intermetallic Yb5Pd2 (#15) by ML-r2SCAN meta-GGA => least unscreened plasma energy over polarisations 1.71 eV
Bi4Y3S8 (C2/m) by ML-r2SCAN+rVV10 => least unscreened plasma energy over polarisations 0.85 eV